Neural-network predictions

Hf6Ni2Pt (space group #71) | ML-DFT (r2SCAN) | plasma energy ħω_p: 1.94 eV
Pd3Te2 (space group #63) | an ML model of the bands' velocities (r²SCAN, with PBEsol's spin-orbit correction) | r2SCAN plasma frequency: 4.35 eV
Mo5Pd (space group #123) | ML-DFT (r2SCAN) | plasma energy ħω_p: 5.27 eV
VCr6N8 (space group P-6) | ML-DFT (r2SCAN) | plasma energy ħω_p: 1.40 eV
Hf2MnAl3ZnPd13 (space group C2) | ML-DFT (r2SCAN) | plasma energy ħω_p: 3.27 eV
Hf4AuGeO2 (space group #187) | ML-DFT (r2SCAN) | plasma energy ħω_p: 3.60 eV
Bi2As2PPd22 (space group #119) | ML-DFT (r2SCAN) | plasma energy ħω_p: 2.90 eV
HfTi4Zr2 (space group #191) | ML-DFT (r2SCAN) | plasma energy ħω_p: 2.57 eV
Zr2CrIr2CuAl2 (space group #115) | ML-DFT (r2SCAN) | plasma energy ħω_p: 2.74 eV
SrAu2Sb (space group Pmmn) | ML-DFT (r2SCAN) | plasma energy ħω_p: 4.04 eV
Ni5SiSb (space group P4/mmm) | ML-DFT (r2SCAN) | plasma energy ħω_p: 3.68 eV
Ca3Rh2P3 (space group #186) | ML-DFT (r2SCAN) | plasma energy ħω_p: 2.81 eV
ScMn5Pt6 (space group #65) | ML-DFT (r2SCAN) | plasma energy ħω_p: 3.08 eV
Ca2Ag3Au (space group #25) | ML-DFT (r2SCAN) | plasma energy ħω_p: 5.50 eV
Sr2LaAu4Ga3 (space group P-4m2) | ML-DFT (r2SCAN) | plasma energy ħω_p: 3.56 eV
CrAu2Sc (space group P4/mmm) | ML-DFT (r2SCAN) | plasma energy ħω_p: 4.43 eV
Zr2PdZn3 (space group #69) | ML-DFT (r2SCAN) | r2SCAN plasma frequency: 4.00 eV
LaTi3NbAgO7 (space group F-43m) | ML-r²SCAN, from the Fermi surface | directionally averaged Drude plasma energy: 1.84 eV
Ca3YCu2 (space group #26) | ML-DFT (r2SCAN) | plasma energy ħω_p: 2.40 eV
Sr3Pt2Ga3 (space group #63) | ML-DFT (r2SCAN) | plasma energy ħω_p: 3.13 eV
Sc2Pt2Al3B (space group #187) | ML-DFT (r2SCAN) | plasma energy ħω_p: 3.91 eV
Sr2CaYSc2S9 (space group #109) | ML-DFT (r2SCAN) | plasma energy ħω_p: 2.45 eV
Ca3Pd3Al (space group #44) | ML-DFT (r2SCAN) | plasma energy ħω_p: 3.96 eV
SrCoIrSi2 (space group #119) | ML-DFT (r2SCAN) | plasma energy ħω_p: 3.70 eV
Hf9GaFe3Si6Rh3 (space group #4) | ML-DFT (r2SCAN) | plasma energy ħω_p: 1.54 eV
TiMo5Ga2 (space group #44) | ML-DFT (r2SCAN) | plasma energy ħω_p: 3.21 eV
YPt2Sn (space group #99) | ML-DFT (r2SCAN) | plasma energy ħω_p: 4.28 eV
Sc7Sn2B10Sb (space group #156) | ML-DFT (r2SCAN) | plasma energy ħω_p: 3.56 eV
GdPd2 (space group #227) | ML-DFT (r2SCAN) | plasma energy ħω_p: 3.15 eV
Ta6Nb3B2PRh9 (space group #82) | ML-DFT (r2SCAN) | plasma energy ħω_p: 2.32 eV
Y9Hf2Zn3Cu11Pt4 (space group Cmmm) | ML-DFT (r2SCAN) | plasma energy ħω_p: 3.03 eV
TaMoCo6 (space group #187) | ML-DFT (r2SCAN) | plasma energy ħω_p: 2.69 eV